A fitted model's guesses for real and hypothetical materials:

melt-quenched amorphous Co$_{74}$Si$_{18}$P$_8$ | ML-r2SCAN meta-GGA (remark: a learned potential made the glass) | gravimetric density 7.79 g/cm^3
MgLa on SiGe(110) | ML-r2SCAN meta-GGA | specific interfacial energy -1.28 J/m²
Rb7O2Cl3 [I4/mmm] | ML-HSE06 hybrid DFT | estimated energy band gap 1.80 eV
orthorhombic Pd$_{12}$Al$_2$Mn$_2$ScY [Pmn2$_1$] | ML-r2SCAN meta-GGA | E$_{form}$ -0.74 eV per atom
hexagonal Zr$_5$Fe$_5$Co$_4$Si$_5$ (zirconium iron cobalt silicide) [P6$_3$/m] | ML-r2SCAN meta-GGA | estimated energy band gap 0.00 eV
amorphous Si58Al23Y19 oxynitride with 23% N | ML-HSE06 hybrid DFT (remark: a learned potential made the glass) | estimated electronic gap counting tail states 4.68 eV
ScPd$_3$–InGaAs$_2$(001) interface | ML-r2SCAN meta-GGA | specific interfacial energy 0.45 J/m²
trigonal GaInGeF$_6$ [P3m1], paired In-on-Ge and Ge-on-In antisites, charge: 0 | ML-r2SCAN meta-GGA | formation energy of a pair of neighbouring anti-site defects 0.71 eV
interface of InP with Ga$_{0.1875}$In$_{0.8125}$P (substrate: Al$_{0.4375}$Ga$_{0.5625}$As(001)) | ML-HSE06 + SOC (remark: this method failed a lab check) | valence band offset ΔE$_v$ (positive if lower in In$_{0.8125}$Ga$_{0.1875}$P) 0.07 eV
tetragonal Au-Zn compound Au$_7$Zn [I4/mmm] | ML-r2SCAN meta-GGA | E$_{form}$ -0.06 eV per atom
triclinic C$_{24}$H$_{12}$Br$_4$N$_4$O$_2$S$_8$ [P-1] | ML-r²SCAN+rVV10 | E$_{form}$ 0.07 eV per atom
amorphous Si53K25Na22 oxide | ML-r²SCAN with HSE06's shift (remark: a learned potential made the glass; this method failed a lab check) | estimated optical band gap (Tauc) 5.38 eV